Rough figures, taken from calculations and perturbed at random

4H-SiC, Sc_Si-Sc_Si complex
functional: approximate HSE06
-1/-2 ionization level above the VBM: 0.71 eV